Predictions of a model fitted to DFT for real and hypothetical materials (not calculations).

crystal, symmetry, theory, "linear absorption coefficient (direct transitions, 589 nm) [per μm]"
Cu2 S2 Se1 Zr1, C2/m, ML-r2SCAN shifted to the HSE06 gap, 8.2
Cd2 La1 Se10 Y3 Zn2, Pmmm, ML-r2SCAN shifted to the HSE06 gap, 0.6
TaC10N2H10Cl4, C2/m, ML-r2SCAN+rVV10 shifted to the HSE06 gap, 0.2
Cl6 Cs2 Li1 Y1, Fm-3m, ML-r2SCAN+rVV10 shifted to the HSE06 gap, 0.0